| Crystal | Space group | Case | Theory | Remark | Result |
|---|---|---|---|---|---|
| Al4SiC4 | P6_3mc, #186 | Co_i | an ML model of the study of a defect (r2SCAN, against HSE06's band edges) | further charges may be stable | E_f(defect) at EF = (EV + EC)/2 for the most favorable chemical potentials 3.49 eV |
| SrPdSn2In | I4mm, #107 | - | ML-hybrid DFT (HSE06) | - | predicted Eg 0.00 eV |